ML estimates for real and hypothetical materials

a cubic GaSb (110)/rhombohedral BaTiO3 (11-20) stack was studied in ML-r2SCAN+rVV10 with HSE06 band edges, where its valence band lineup (GaSb measured from BaTiO3) equals 3.4 eV. Within ML-r2SCAN+rVV10 with HSE06 band edges, a monoclinic SrNb2O6 (010)/trigonal Pr2O2S (0001) stack, fit 2 (remark: 4f levels left out) is found to have a valence band lineup (SrNb2O6 measured from Pr2O2S) of -1.6 eV. Within ML-r2SCAN+rVV10 with HSE06 band edges, a cubic CuI (110)/rhombohedral Ca2AsI (10-14) stack is found to have a valence band lineup (CuI measured from Ca2AsI) of -0.2 eV. Within ML-r2SCAN+rVV10 with HSE06 band edges, Fm-3m SnF3(111) on Fm-3m PbTe(100) is found to have a valence band lineup (SnF3 measured from PbTe) of -2.6 eV. a cubic CsPbF3 (100)/orthorhombic CsPbBr3 (010) stack was studied in ML-r2SCAN+rVV10 with HSE06 band edges, where its valence band lineup (CsPbF3 measured from CsPbBr3) equals -0.2 eV. a β-Mg2Si (110)/GaSe (0001) [P6_3/mmc] stack was studied in ML-r2SCAN+rVV10 with HSE06 band edges, where its valence band lineup (Mg2Si measured from GaSe) equals 1.4 eV. Within ML-r2SCAN+rVV10 with HSE06 band edges, P-3m1 Rb2PtC2(10-10) on I-42d CuInS2(101) is found to have a valence band lineup (Rb2PtC2 measured from CuInS2) of 1.2 eV. Within ML-r2SCAN+rVV10 with HSE06 band edges, an orthorhombic SrHfO3 (010)/tetragonal ScVO4 (100) stack is found to have a valence band lineup (SrHfO3 measured from ScVO4) of 0.8 eV.